Surrogate-model predictions for real and hypothetical materials (not first-principles results).

CaCrP2O7 in Cc by ML-HSE06, on the structure from r2SCAN+U => electronic permittivity in HSE06 2.7
amorphous SiO2/HfO2 with an oxide layer of 75% In and 25% Th by ML-DFT (r2SCAN) (remark: a learned potential made the glass; this method failed a lab check; the HfO2 is largely crystalline) => threshold shift -0.16 V
BaLaScTe4 in Pnma by ML-r2SCAN, quasi-harmonic to first order => mean linear thermal expansion at 300 K by r2SCAN 14 10⁻⁶/K
amorphous silicon-tellurium-selenium (19 at.% Si, 8 at.% Te and 73 at.% Se) by an ML model of a learned potential => density 3.7 g/cm³
junction between β-Al0.25In0.5Ga1.25O3 and β-Ga0.5Al1.5O3, coherently strained to (001)-oriented β-Al1.5In0.25Ga0.25O3 by an ML model of a dielectric-dependent hybrid+SOC (remark: this method failed a lab check) => hole barrier from the first layer into the second 0.6 eV
NaHoTi2O6 in Pmn2_1 by ML-DFT (r2SCAN) => mean electron mass 1.3 m_e
aluminum arsenide in P6_3mc, As_i center by ML-hybrid DFT (HSE06) (remark: further charges may be stable) => transition level above valence band (0/-1) 1.1 eV
a-Ti0.8Zr0.2O2/InAlAs2 insulator-semiconductor interface by ML-r2SCAN with hybrid band edges (remark: a learned potential made the glass; this method failed a lab check) => electron barrier 0.5 eV
InYTe3 in C2/m by ML-r2SCAN+rVV10 => bulk modulus 28 GPa
Sc3RuC in Pm-3m by ML-DFT (r2SCAN) => energy of formation -0.4 eV/atom
TlZnN in P4/nmm, (1 1 3)-oriented surface by ML-DFT (r2SCAN) => work function 3.9 eV
Pnma BiF3(101) on Cmcm NaAlF4(010) by ML-r2SCAN+rVV10 (remark: this method failed a lab check) => work of separation 0.5 J/m²
ordered Sc0.5Al0.5N in Pmc2_1, C_N center by ML-r2SCAN with HSE06 band edges (remark: further charges may be stable) => transition level above valence band (+1/0) 0.9 eV
Nb (110)/AgAlO2 (11-20) interface by ML-r2SCAN+rVV10 with HSE06 band edges (remark: this method failed a lab check) => electron barrier 0.6 eV
Cu3Se2S in Cmcm by ML-DFT (r2SCAN) => energy of formation -0.2 eV/atom
Sb2As2PHO9 in P2_1 by ML-r2SCAN+rVV10 => mean electron mass 1.5 m_e
Na3LuBi2Te6 in C2/m, (0 0 1)-oriented surface by ML-r2SCAN+rVV10 => surface energy 0.5 J/m2
Cs2BaPbCl6 in P21/c by ML-hybrid DFT (HSE06) => electronic permittivity 2.8
CsMnIO6 in P312 by ML-DFT (r2SCAN) => bulk modulus 57 GPa
RaSmAgS3 in C2/m by ML-r2SCAN+rVV10 => mean electron mass 0.5 m_e
Na5Nd4Ge4O16F in I-4, Na vacancy by ML-r2SCAN with HSE06 band edges (remark: further charges may be stable; 4f levels left out) => transition level above valence band (0/-1) 1.3 eV
Ca3Th2HfP6 in C2/m by ML-r2SCAN and r2SCAN+rVV10 => static permittivity 33
LaTi4Se8 in C2/m by ML-DFT (r2SCAN) => bulk modulus 45 GPa
V4Cd6GaP3O25 in R-3m, interstitial vanadium, optimal growth conditions for forming the defect by ML-r2SCAN with HSE06 band edges (remark: further charges may be stable) => formation energy with Fermi level in mid gap 1.6 eV
film of crystalline Ga3Ir on a-Al2O3 by ML-DFT (r2SCAN) (remark: a learned potential made the glass; this method failed a lab check) => effective work function 4.0 eV
Ni5CuAl3 in I4mm by ML-DFT (r2SCAN) => estimated band gap 0.0 eV
a-Si25.1Mg14.7O50.5N9.6 by ML-DFT (r2SCAN) (remark: a learned potential made the glass) => static dielectric constant 7.0
Sr4GdBiO8 in P-1, (2 -1 0)-oriented surface by ML-DFT (r2SCAN) => ionization energy 4.4 eV
Ag2ZrS3 in C2/m by ML-DFT (r2SCAN) => mean lattice thermal conductivity with one isotope of each element at 300 K by the Boltzmann equation in r2SCAN 0.7 W/(m K)
YbKTe2 in P212121 by ML-hybrid DFT (HSE06) => estimated band gap 0.7 eV
nickel germanide in Pnma, (0 0 1)-oriented surface by ML-DFT (r2SCAN) => surface energy 1.5 J/m2
amorphous Dy0.9Si0.1O1.55 on 4H-SiC by ML-r2SCAN with hybrid band edges (remark: a learned potential made the glass; this method failed a lab check; 4f levels left out) => electron barrier 0.2 eV